Estimates for ideal, clean interfaces

Task: estimate the ML-predicted r²SCAN+rVV10 result for a Sc2Se3(001)/CrSi2(10-10) junction.
Answer: W_sep 1.41 J m-2

Task: estimate the ML-predicted r²SCAN+rVV10 result for a LiTl(100)/Nb3Sn(100) junction.
Answer: W_sep 2.1 J m-2

Q: What does ML-predicted r²SCAN+rVV10 give for P63/mmc Be(0001) on P63/mmc Tm(10-10)?
A: The W_sep is 2.91 J m-2.

Task: estimate the ML-predicted r²SCAN+rVV10 result for an In(110)/Ta4N5(001) junction.
Answer: W_sep 1.28 J m-2

Task: estimate the ML-predicted r²SCAN+rVV10 result for P6/mmm LaCu2(10-11) on P63/mmc Os(10-10).
Answer: W_sep 3.79 J m-2

Task: estimate the ML-predicted r²SCAN+rVV10 result for an Ag2SiS3(001)/MgSb2O6(100) junction.
Answer: W_sep 0.54 J m-2

Q: What does ML-predicted r²SCAN+rVV10 give for a Sr(10-10)/AgYTe2(001) junction (remark: this method failed a lab check: work of separation)?
A: The W_sep is 0.8 J m-2.

Task: estimate the ML-predicted r²SCAN+rVV10 result for Immm Nb3B4(001) on Pm-3m BaNbO3(110).
Answer: W_sep 2.46 J m-2